Properties predicted by machine learning for materials that may not exist

ML-DFT (r2SCAN) predicts that BaSr2YbF9 (P21/c, no. 14) (remark: without LO-TO splitting) has a highest zone-center phonon of 450 cm-1.
ML-DFT (r2SCAN) predicts that Cu6WGeS8 (Cc, no. 9) has a formation energy of -0.45 eV/atom.
ML-r2SCAN+rVV10 with HSE06 band edges gives Fm-3m ZrN(100) on I41/amd TbPO4(110) (remark: this method failed a lab check; 4f levels left out) an electron barrier of 2.06 eV.
ML-r2SCAN+rVV10 predicts that F-43m BeTe(110) on P4/mbm YB4(110) (remark: this method failed a lab check) has a work of separation of 1.57 J/m².
ML-hybrid DFT (HSE06) predicts that C24H48N2O2 (P-1, no. 2) has an estimated band gap of 5.48 eV.
ML-DFT (r2SCAN) gives a-Si0.56Ta0.44Ox (remark: a learned potential made the glass) an estimated gap with tail states of 4.03 eV.
ML-r2SCAN with HSE06 band edges predicts that a native oxygen interstitial (O_i) in In3AlO6 (P-1, no. 2) (at the chemical potential limit most favorable to the defect) (remark: further charges may be stable) has a formation energy with Fermi level in mid gap of 2.80 eV.
ML-r2SCAN+rVV10 predicts that Pm-3m HfIr3(110) on I-42d CuGaSe2(110), fit 2 (remark: this method failed a lab check) has a work of separation of 2.82 J/m².
an ML model of an optimally tuned hybrid with spin-orbit coupling gives Mg3BaO4 (I-42m, no. 121) an estimated band gap of 5.89 eV.
ML-r2SCAN+rVV10 predicts that Cmcm ZrSi2(001) on R-3m RbLaO2(0001) (remark: this method failed a lab check) has a work of separation of 0.37 J/m².
ML-DFT (r2SCAN) gives amorphous SiO2/HfO2 with a mixed-oxide dipole layer (75% Ba, 25% Mo) (remark: a learned potential made the glass; this method failed a lab check; the HfO2 is largely crystalline) a threshold shift of -1.148 V.
ML-DFT (r2SCAN) gives Cs8ScIn7Sb16As16 (P-1) a static dielectric constant of 14.6.
ML-DFT (r2SCAN) predicts that NbVFe4 (21-30) (P63mc, no. 186) has a surface energy of 2.67 J/m2.
ML-r2SCAN+rVV10 predicts that P27H36C9Se4N4 (P4/n, no. 85) has an electron effective mass of 4.5 m_e.
ML-r2SCAN+U gives Ba2TiO3F (P4/nmm, no. 129) a hole mass of 6.9 m_e.
ML-HSE06 + spin-orbit coupling predicts that the AlSb–Al0.8125In0.1875Sb heterointerface, coherently strained to (001)-oriented In0.6875Ga0.3125Sb (remark: this method failed a lab check) has an electron barrier from the first layer into the second of 0.08 eV.